{"formula": "B4Co3Fe3Y", "sg": "R-3", "xc": "ML-HSE06", "estimated E_gap [eV]": 0.00}
{"formula": "AuBiPb3Rb3", "sg": "P4/m", "xc": "ML-HSE06", "estimated E_gap [eV]": 0.38}